NaPa3Hg4 (R-3m) was studied in ML-DFT-r2SCAN, where its shear modulus G equals 22.1 GPa.

monoclinic Ti(SO4)2 (C2/c) was studied in ML-r2SCAN+rVV10, where its shear modulus G equals 21.9 GPa.

Within ML-DFT-r2SCAN, tetragonal Sr2Pt3ZnGe4 (P-4m2) is found to have a shear modulus G of 34.6 GPa.

triclinic Co4Se3SClO16F3 (P-1) was studied in ML-r2SCAN+rVV10, where its shear modulus G equals 25.4 GPa.